Estimates from a network trained on simulations (not first-principles results)

monolayer HfSe2 on Al(111) | ML-r²SCAN+rVV10 with HSE06 band edges (remark: this method failed a lab check) | electron barrier 0.2 eV
monolayer WSSe (Se side down) on Ru(10-10) | ML-r²SCAN+rVV10 with HSE06 band edges (remark: this method failed a lab check) | electron barrier 1.0 eV
monolayer TiS3 on Os(10-10) | ML-r²SCAN+rVV10 with HSE06 band edges (remark: this method failed a lab check) | electron barrier 0.1 eV
NbN(100) contact to ML GaS | ML-r²SCAN+rVV10 with HSE06 band edges (remark: this method failed a lab check) | electron barrier 0.3 eV
monolayer phosphorene on ZrTe2 | ML-r²SCAN+rVV10 with HSE06 band edges (remark: this method failed a lab check) | electron barrier 1.1 eV
HfTe<sub>2</sub> contact to ML PbI<sub>2</sub> | ML-r²SCAN+rVV10 with HSE06 band edges (remark: this method failed a lab check) | electron barrier 0.6 eV
Sb(01-12) contact to ML α-In<sub>2</sub>Se<sub>3</sub> (tetrahedral In down) | ML-r²SCAN+rVV10 with HSE06 band edges (remark: this method failed a lab check) | electron barrier 0.4 eV
NbN(100) contact to ML MoSSe (S side down) | ML-r²SCAN+rVV10 with HSE06 band edges (remark: this method failed a lab check) | electron barrier 0.3 eV
Ru(0001) contact to ML HfS<sub>2</sub> | ML-r²SCAN+rVV10 with HSE06 band edges (remark: this method failed a lab check) | electron barrier 0.4 eV
Pb(110) contact to ML PtTe<sub>2</sub> | ML-r²SCAN+rVV10 with HSE06 band edges (remark: this method failed a lab check) | electron barrier 0.6 eV
NbSe<sub>2</sub> contact to ML HfS<sub>2</sub> | ML-r²SCAN+rVV10 with HSE06 band edges (remark: this method failed a lab check) | electron barrier 0.8 eV
monolayer GeS on Pt(111) | ML-r²SCAN+rVV10 with HSE06 band edges (remark: this method failed a lab check) | electron barrier 1.2 eV
Ru(0001) contact to ML WS<sub>2</sub> | ML-r²SCAN+rVV10 with HSE06 band edges (remark: this method failed a lab check) | electron barrier 0.8 eV
monolayer phosphorene on Co(0001) | ML-r²SCAN+rVV10 with HSE06 band edges (remark: this method failed a lab check) | electron barrier 0.6 eV
monolayer h-BN on V(110) | ML-r²SCAN+rVV10 with HSE06 band edges (remark: this method failed a lab check) | electron barrier 1.9 eV
monolayer InSe on AuAl2(111) | ML-r²SCAN+rVV10 with HSE06 band edges (remark: this method failed a lab check) | electron barrier 0.2 eV
VTe<sub>2</sub> contact to ML Sb<sub>2</sub>Te<sub>3</sub> | ML-r²SCAN+rVV10 with HSE06 band edges (remark: this method failed a lab check) | electron barrier 0.3 eV
PtTe contact to ML PtS<sub>2</sub> | ML-r²SCAN+rVV10 with HSE06 band edges (remark: this method failed a lab check) | electron barrier 0.8 eV
Mo(111) contact to ML antimonene | ML-r²SCAN+rVV10 with HSE06 band edges (remark: this method failed a lab check) | electron barrier 1.0 eV
ZrSiTe contact to ML GaTe | ML-r²SCAN+rVV10 with HSE06 band edges (remark: this method failed a lab check) | electron barrier 1.3 eV
Y(0001) contact to ML MoSe<sub>2</sub> | ML-r²SCAN+rVV10 with HSE06 band edges (remark: this method failed a lab check) | electron barrier 0.7 eV
NbS<sub>2</sub> contact to ML PtS<sub>2</sub> | ML-r²SCAN+rVV10 with HSE06 band edges (remark: this method failed a lab check) | electron barrier 1.8 eV
TiTe<sub>2</sub> contact to ML SnS | ML-r²SCAN+rVV10 with HSE06 band edges (remark: this method failed a lab check) | electron barrier 1.7 eV
Sb(0001) contact to ML BiOCl | ML-r²SCAN+rVV10 with HSE06 band edges (remark: this method failed a lab check) | electron barrier 0.0 eV